Compound; Space group; System; Theory; Remark; Result
Ba₂LaSbO₆; R3̄; (101̄1) face, from the bulk band edges; ML-r2SCAN; -; ionization potential (IP) 3.29 eV
K3LiTl3OsBr12; P-1; -; ML-HSE06; -; predicted energy band gap 1.12 eV
Na(110) on top of WC-terminated W₂C(110) (ζ-Fe2N type); -; -; ML-r2SCAN+rVV10; this method failed a lab check; interfacial cleavage energy 1.61 J/m2
Ti(0001) on top of TiO₂(110) (rutile structure); -; -; ML-r2SCAN+rVV10 with HSE06 band edges; -; ΦBn 0.26 eV
CaCd on amorphous ZrO2 with 4.5 O/nm² between them; -; -; ML-r2SCAN; "a learned potential made the glass; this method failed a lab check"; effective work function of the metal on the dielectric 3.62 eV
K₃Tl₂Cl₉ (potassium thallium chloride); R3̄c; (112̄0) face, from the bulk band edges; ML-r2SCAN+rVV10; -; ionization potential (IP) 7.07 eV
La dissolved in Ag at 450 K; -; -; ML-r2SCAN; -; Gibbs free energy of grain boundary segregation -0.98 eV
AgCu₂InS₄ (silver copper indium sulfide); I4̄2m; copper interstitial migration, path: the easiest; ML-r2SCAN on a learned potential's paths; -; migration barrier 0.23 eV
Rb₃NiH₅ (rubidium nickel hydride); P4/mbm; -; ML-r2SCAN; -; electron effective mass m* 1.43 m₀
Sc₄Al₃O (scandium aluminum oxide); Cmmm; -; ML-r2SCAN+rVV10; -; enthalpy of formation -1.14 eV/atom
Fm-3m LiBr(100) on P-43m Cu3TaS4(100); -; -; ML-r2SCAN+rVV10; this method failed a lab check; work of separation (WoS) 0.59 J/m2
LaAsTe(101)/TiIr₃(110) stack, coincidence cell 3; -; -; ML-r2SCAN+rVV10; this method failed a lab check; work of separation (WoS) 2.60 J/m2
LaRu₂/GaAs(110); -; -; ML-r2SCAN with HSE06 band edges; this method failed a lab check; ΦBn 0.59 eV
Zn2Cu2Pd2Cl; P-3m1; (01-14) surface; ML-r2SCAN; -; E_surf 0.70 J/m2
ordered BeGe₀.₅Si₀.₅As₂; I4̄; bismuth-on-arsenic substitution; an ML model of the study of a defect (r2SCAN, against HSE06's band edges); further charges may be stable; ΔHf of the defect at EF = E_VBM + Eg/2 in its most favorable growth limit 1.24 eV
Se in Ag at 600 K; -; -; ML-r2SCAN; -; Gibbs free energy of grain boundary segregation -0.32 eV
amorphous Se71Zn29 oxide; -; -; ML-r2SCAN+rVV10; a learned potential made the glass; energy of formation -1.22 eV/atom
ordered AgBTe₀.₅S₁.₅; C2; neutral sulfur vacancy, S-rich conditions; ML-r2SCAN+rVV10; -; formation enthalpy 2.26 eV
amorphous S92Co8 oxynitride with 13% N; -; -; ML-r2SCAN+rVV10; a learned potential made the glass; mass density 3.05 g/cm^3
In₅W₈O₂₀ (indium tungsten oxide); P6̄2m; -; ML-r2SCAN; -; predicted energy band gap 0.00 eV
intermetallic RhPd₆Pt; P4/mmm; -; ML-LDA; -; compression modulus 234 GPa
amorphous Fe76Mg13B6Ba5 oxide; -; -; ML-r2SCAN+rVV10; a learned potential made the glass; energy of formation -2.26 eV/atom
intermetallic In₁₆ThAl₁₂; Amm2; -; ML-r2SCAN; -; ħω_p 4.98 eV
SnS₂ monolayer/TiN(110); -; -; ML-r2SCAN+rVV10; -; unrelaxed work of separation W_sep 4.40 J/m2